ML-r2SCAN meta-GGA gives RbAuF4 in I4/m an estimated band gap of 3.01 eV.

ML-r2SCAN meta-GGA gives Mg2Ag7Ga2Bi in Cmmm an estimated band gap of 0.00 eV.